Estimates for ideal, clean interfaces

- P6/mmm YbSi2(10-11) on Fd-3m Si(110): ML-r²SCAN+rVV10 (remark: this method failed a lab check: work of separation) work of separation 2.08 J m⁻²
- Zn(0001) on ZrO2(111) (baddeleyite structure): ML-r²SCAN+rVV10 (remark: this method failed a lab check: a work of adhesion's change between two substrates) work of separation 0.75 J m⁻²